* Zn₆TiO₈ (P4₃32): ML-HSE estimated band gap 3.5 eV
* Sb₂Si₃S₆ (I4̄3m): ML-GW (G0W0 from r2SCAN) estimated band gap 2.8 eV
* K₃VTe₂Se₂ (Pmn2₁): an ML model of an optimally tuned hybrid with spin-orbit coupling estimated band gap 2.2 eV
* La₂LuGa₄AlO₁₂ (Ibca): ML-HSE estimated band gap 5.0 eV
* K₄GdNp₃O₁₂ (C2/m): ML-HSE estimated band gap 2.8 eV
* Ba₅GeSe₆ (C2/m): ML-HSE estimated band gap 2.8 eV
* PdMnCl₄ (Cmc2₁): ML-HSE estimated band gap 2.1 eV
* BaCoAsPO8 (Pm): ML-HSE estimated band gap 2.8 eV
* CrGa₄Sb₃O₁₂ (P1̄): ML-HSE estimated band gap 3.3 eV
* Na₃VCl₆ (C2): ML-HSE estimated band gap 3.0 eV
* Sc₆GeC₂Se₃ (C2/m): ML-HSE estimated band gap 0.0 eV
* Ba₂La₄TiPbO₁₂ (P1̄): ML-DD-RSH-CAM with spin-orbit coupling estimated band gap 4.7 eV
* Li₂ZrSe₂S (Immm): ML-HSE estimated band gap 1.3 eV
* MgNb2O4 (Pnnm): ML-G0W0 with spin-orbit coupling estimated band gap 2.2 eV
* LiLaMo₂O₈ (P1): ML-HSE estimated band gap 4.9 eV
* Cd₃Co₂Ag₆B₄F₃₄ (P1̄): ML-HSE estimated band gap 1.1 eV
* Sr₃Mg₈Sc(SbO₄)₈ (P3): ML-PBE0 estimated band gap 0.7 eV
* KCu₆Se₂ (P4/mmm): ML-HSE estimated band gap 0.0 eV
* Be₃GaPTe₃ (Pmc2₁): ML-DD-RSH-CAM with spin-orbit coupling estimated band gap 1.9 eV
* BaAl₂Sn₂Te₃S₅ (C2/c): ML-HSE estimated band gap 1.9 eV
* SrSi₂O₅ (Cmcm): ML-HSE estimated band gap 6.1 eV
* Ca₇ZnZr₁₂O₃₂ (Cm): ML-DD-RSH-CAM with spin-orbit coupling estimated band gap 7.0 eV
* Ni₃Cs₇O₁₃Br (F4̄3c): ML-HSE estimated band gap 1.8 eV
* CsRbMg₂Ti₃Bi₂O₁₂ (Amm2): ML-HSE estimated band gap 4.0 eV
* KAl(SeO₄)₂ (P3̄): ML-HSE estimated band gap 5.8 eV
* Mg₄ScVSn₂O₁₂ (Pnma): ML-HSE estimated band gap 3.4 eV
* Hg3ZrS2F6 (P-3m1): ML-HSE estimated band gap 4.7 eV
* Li₂Lu₃Co₅O₉ (C2/m): ML-HSE estimated band gap 2.4 eV
* CaMgO₂ (Fd3̄m): ML-HSE estimated band gap 6.0 eV
* Cs₂TlMnCl₆ (I4/mmm): ML-HSE estimated band gap 0.7 eV
* Ba₅CuIr₄O₁₈ (P1): ML-HSE estimated band gap 1.6 eV
* WAs₉ (R3m): ML-HSE06+D3 estimated band gap 0.4 eV